Estimates, from a fitted model

# ML-estimated Poisson's ratio
ditin trioxide, 0.22
Ti3Si0.69Ge0.31C2 (P63/mmc, hexagonal), 0.20
cobalt sesquioxide, 0.28
Ti3Si0.68Ge0.32C2, 0.20
FeAlNi, 0.30
Zr0.7Hf0.3N0.935, 0.25
In2PbSe5, 0.28
Zn4Cd3Se4S3, 0.33